niobium molybdenum nitride (NbMoN) (P4/nmm, No. 129) by ML-DFT-r2SCAN => bulk resistivity at room temperature 12.8 uOhm cm
C49-TiSi2 on β-Ga2O3(100) by ML-DFT-r2SCAN => specific interfacial energy -1.55 J/m^2
Cmcm TiSi2(021) on I4mm Pb2ZrTiO6(110) [perovskite (100)] by ML-r2SCAN+rVV10 with HSE06 band edges (remark: this method failed a lab check) => Ec − EF at the interface 0.74 eV
intermetallic SrAg3In6 (P2_1/m, No. 11) by ML-DFT-r2SCAN => formation energy from the elements -0.20 eV/atom
YPd12In3 (P4/mmm) by ML-DFT-r2SCAN => ωp 3.70 eV
Zn0.75Cd0.25S0.75Te0.25/GaAs on Ge(110) by ML-HSE06+SOC (remark: this method failed a lab check) => ΔEc (GaAs relative to Zn0.75Cd0.25S0.75Te0.25) 0.09 eV
LaZn contact on β-Ga2O3 (100) by ML-r2SCAN with HSE06 band edges (remark: this method failed a lab check) => Ec − EF at the interface 0.04 eV
amorphous Si45Co23Mg21Zr11 oxynitride with 40% N by ML-r2SCAN with HSE06's shift (remark: a learned potential made the glass; this method failed a lab check) => estimated Tauc bandgap Eg 3.74 eV
La2In6Se3S9 (R-3, No. 148), migration of the La vacancy, ion charge: 3, path: the easiest by ML-HSE06 on a learned potential's paths => migration energy 1.65 eV
CsSr7Al4Bi4O24 (P-43m, No. 215) by ML-DFT-r2SCAN => bulk modulus B 155 GPa
aluminum (P6_3/mmc, No. 194), Sb in dilute solid solution by ML-DFT-r2SCAN => heat of solution with respect to the pure elemental solute 1.34 eV
intermetallic Mg5Zn2In4 (Pbam, No. 55) by ML-DFT-r2SCAN => estimated E_gap 0.00 eV
Hf3P3Se (I-43m), (100) surface by ML-RPBE => *CO adsorption energy ΔE from RPBE -0.65 eV
face-centered cubic Au (100) on an orthorhombic Ba2In2O5 (100) substrate by ML-r2SCAN+rVV10 with HSE06 band edges (remark: this method failed a lab check) => Ec − EF at the interface 1.59 eV
titanium molybdenum selenide (Ti7MoSe8) (Cmmm, No. 65) by ML-DFT-PBEsol => bulk modulus B 115 GPa
amorphous C76B24 oxynitride with 47% N by ML-r2SCAN+rVV10 (remark: a learned potential made the glass) => formation energy per atom -1.30 eV/atom
Si5H5NO2F (P21) by ML-r2SCAN+rVV10 => electron band mass 2.02 m_e
amorphous Mg42Sb36Ta22 oxide by ML-DFT-HSE06 (remark: a learned potential made the glass) => estimated gap with tail states 4.35 eV
In0.125Al0.875As0.0625Sb0.9375/In0.875Al0.125As on GaSb(110) by ML-HSE06+SOC (remark: this method failed a lab check) => ΔEc (In0.875Al0.125As relative to In0.125Al0.875As0.0625Sb0.9375) -1.27 eV
Al3AsS3 (P-1, No. 2) by ML-DFT-HSE06 => estimated E_gap 2.54 eV
ZnGaON (Pca21), Li on Zn's site by ML-r2SCAN with HSE06 band edges (remark: further charges may be stable) => charge-state transition level (0/-) referenced to the VBM 0.98 eV
(112) Tb3AlGa7Fe6Sb3 surface (Pmm2, No. 25) by ML-DFT-r2SCAN => surface energy per unit area 1.14 J/m^2
amorphous Zn64Ga30In6 oxide by ML-DFT-r2SCAN (remark: a learned potential made the glass) => zero-frequency dielectric constant 12.4
rubidium sodium fluoride (Rb2NaF5) (P4/mmm, No. 123) by ML-DFT-r2SCAN => electron band mass 5.4 m_e